Approximate values from a learned model for materials that may not exist (not simulated directly):

formula  space group  functional  volume [Å³ per atom]
orthorhombic Al2ZrSb3  #62  ML-DFT-r2SCAN  26.2